Within ML-r2SCAN+rVV10, a-Hf–Zn–Ge–O (26.5 at.% Hf, 4.5 at.% Zn, 3.8 at.% Ge and 65.2 at.% O) (remark: a learned potential made the glass) is found to have a mass per unit volume of 8.61 g/cm³.

Within ML-r2SCAN+rVV10, a-Y–Si–Mg–O–N (21 at.% Y, 13.6 at.% Si, 6.6 at.% Mg, 45.9 at.% O and 12.9 at.% N) (remark: a learned potential made the glass) is found to have a mass per unit volume of 4.20 g/cm³.

Within ML-r2SCAN+rVV10, a-InSiSe (atomic ratio In:Si:Se = 34:42:24) (remark: a learned potential made the glass) is found to have a mass per unit volume of 4.82 g/cm³.

Within ML-r2SCAN+rVV10, a-Zn–W–Ge–In–O (18.1 at.% Zn, 8.9 at.% W, 7 at.% Ge, 3 at.% In and 63.1 at.% O) (remark: a learned potential made the glass) is found to have a mass per unit volume of 5.79 g/cm³.

Within ML-r2SCAN+rVV10, a-SiAsTeS (atomic ratio Si:As:Te:S = 7:41:22:30) (remark: a learned potential made the glass) is found to have a mass per unit volume of 4.02 g/cm³.

Within ML-DFT (r2SCAN), amorphous Mo65Al35 (remark: a learned potential made the glass) is found to have a mass per unit volume of 7.64 g/cm³.

a-GaGeSiSe (atomic ratio Ga:Ge:Si:Se = 5:8:7:80) was studied in ML-r2SCAN+rVV10 (remark: a learned potential made the glass), where its mass per unit volume equals 4.07 g/cm³.

Within ML-r2SCAN+rVV10, a-InAsSb (atomic ratio In:As:Sb = 12:35:53) (remark: a learned potential made the glass) is found to have a mass per unit volume of 6.00 g/cm³.

Within ML-DFT (r2SCAN), amorphous RhTaB alloy (atomic ratio Rh:Ta:B = 62:12:26) (remark: a learned potential made the glass) is found to have a mass per unit volume of 10.56 g/cm³.

a-B–K–Sr–Y–O (19 at.% B, 12.8 at.% K, 11.9 at.% Sr, 3.8 at.% Y and 52.5 at.% O) was studied in ML-r2SCAN+rVV10 (remark: a learned potential made the glass), where its mass per unit volume equals 3.32 g/cm³.

amorphous La58Ni42 oxide was studied in ML-r2SCAN+rVV10 (remark: a learned potential made the glass), where its mass per unit volume equals 6.19 g/cm³.

a-Si–Ca–B–Zr–O (21.1 at.% Si, 6.5 at.% Ca, 5.1 at.% B, 3.6 at.% Zr and 63.6 at.% O) was studied in ML-r2SCAN+rVV10 (remark: a learned potential made the glass), where its mass per unit volume equals 2.70 g/cm³.